Learned estimates of DFT results for materials that may not exist:

ML-r2SCAN+rVV10 run on monoclinic Pb2CoWO6(1 0 -1) surface (space group #12) finished: surface energy = 0.8 J/m2
ML-r2SCAN+rVV10 run on Hf (0001)/Sc-terminated aluminium diboride-structured ScB2 (0001) stack (remark: this method failed a lab check) finished: work of separation = 3.3 J/m²
ML-r2SCANh run on monoclinic Cu2ZnSnS4 (space group #4) (remark: without LO-TO splitting) finished: highest zone-center phonon = 356 cm-1
ML-r2SCAN+D3 run on glassy Ga–Sb–Te–Se–S (7 at.% Ga, 20 at.% Sb, 33 at.% Te, 7 at.% Se and 33 at.% S) (remark: a learned potential made the glass) finished: predicted gap without tail states = 1.1 eV
ML-r2SCAN+rVV10 with HSE06 band edges run on P42/mnm IrO2 (110)/P21/m TiS3 (001) contact (remark: this method failed a lab check) finished: electron barrier = 0.4 eV
ML-r²SCAN run on tetragonal Y6Co13In (space group #140) finished: shear modulus = 38 GPa
ML-r2SCAN+rVV10 run on Rh (001)/fluorite-structured SrF2 (110) stack (remark: this method failed a lab check) finished: work of separation = 0.6 J/m²
ML-HSE06 + SOC run on AlAsP (18.75% P)–In0.5Al0.5As0.3125P0.6875 heterointerface (substrate: GaAs(110)) (remark: this method failed a lab check) finished: hole barrier from the first layer into the second = -0.1 eV